amorphous Ta86P14
functional: ML-r²SCAN
remark: a learned potential made the glass
mass density ρm: 15.16 g/cc

amorphous silicon aluminum zirconium tungsten oxide (Al/(Si+Al+Zr+W) = 0.21, Zr/(Si+Al+Zr+W) = 0.19, W/(Si+Al+Zr+W) = 0.06)
functional: ML-r²SCAN+rVV10
remark: a learned potential made the glass
mass density ρm: 3.19 g/cc

amorphous Al-Se-Ti-Ge (22 at.% Se, 9 at.% Ti and 5 at.% Ge, balance Al)
functional: ML-r²SCAN+rVV10
remark: a learned potential made the glass
mass density ρm: 3.54 g/cc

amorphous Ti-W (47 at.% W, balance Ti)
functional: ML-r²SCAN
remark: a learned potential made the glass
mass density ρm: 11.20 g/cc

amorphous boron tellurium oxide (B0.94Te0.06O1.53)
functional: ML-r²SCAN+rVV10
remark: a learned potential made the glass
mass density ρm: 2.20 g/cc

amorphous aluminum tantalum oxide (Ta/(Al+Ta) = 0.34)
functional: ML-r²SCAN+rVV10
remark: a learned potential made the glass
mass density ρm: 5.33 g/cc

amorphous Fe9Y
functional: ML-r²SCAN
remark: a learned potential made the glass
mass density ρm: 7.09 g/cc

amorphous SiZrSrLaON (16.9 at.% Si, 10.3 at.% Zr, 7.8 at.% Sr, 6.2 at.% La, 32.9 at.% O and 25.8 at.% N)
functional: ML-r²SCAN+rVV10
remark: a learned potential made the glass
mass density ρm: 4.50 g/cc